Surrogate-model predictions

formula & space group & system & theory & remark & result \\
\hline
α-gallium nitride & - & Br_N-V_N pair & ML-HSE06 hybrid DFT & - & complex binding energy (EF at midgap, positive means attraction) -0.4 eV \\
monoclinic hafnium oxide & No. 14 & hydrogen in an interstitial position complexed with vanadium in an interstitial position & surrogate HSE06 hybrid DFT & - & complex binding energy ((H_i–vanadium_i)⁺¹ from H_i⁺¹ + vanadium_i⁰, positive means attraction) 0.64 eV \\
cubic gallium arsenide & - & Be_Ga-Hf_Ga pair & ML-predicted HSE06 hybrid DFT & - & complex binding energy (EF at the VBM, positive means attraction) 0.32 eV \\
β-silicon carbide & - & P_Si-S_C pair & ML-estimated HSE06 hybrid DFT & - & complex binding energy (EF at the VBM, positive means attraction) -1.47 eV \\
monoclinic gallium oxide & - & C_Ga-N_O pair & ML-HSE06 hybrid DFT & - & complex binding energy ((C_Ga–N_O)⁺¹ from C_Ga⁺¹ + N_O⁰, positive means attraction) 0.77 eV \\
alpha-germanium & - & Na_Ge-H_i pair & estimated HSE06 hybrid DFT & - & complex binding energy ((Na_Ge–H_i)⁰ from Na_Ge⁻¹ + H_i⁺¹, positive means attraction) 1.39 eV \\
theta-alumina & - & Na_Al-Ti_Al pair & ML-HSE06 hybrid DFT & - & complex binding energy ((Na_Al–Ti_Al)⁻² from Na_Al⁻² + Ti_Al⁰, positive means attraction) 0.16 eV \\
wurtzite aluminum nitride & - & Ag_Al-Cr_i pair & ML-estimated HSE06 hybrid DFT & shallow levels aren't counted & (+1/0) defect level above the top of the valence band 1.51 eV \\
diamond cubic silicon & No. 227 & C_i-Si_i pair & ML-estimated HSE06 hybrid DFT & - & complex binding energy (neutral defects, positive means attraction) 3.27 eV \\
HfSiO4 & I41/amd & W on Hf's site next to Zr on Si's site & ML-HSE06 hybrid DFT & - & complex binding energy ((W_Hf–Zr_Si)⁻³ from W_Hf⁻³ + Zr_Si⁰, positive means attraction) 0.83 eV \\
α-quartz silica & - & Cd_Si-Ga_Si pair & estimated HSE06 hybrid DFT & - & complex binding energy (EF at the CBM, positive means attraction) -2 eV \\
m-zirconia & - & Ca_Zr-Mg_Zr pair & ML-predicted HSE06 hybrid DFT & shallow levels aren't counted & (0/-2) defect level below the bottom of the conduction band 3.88 eV \\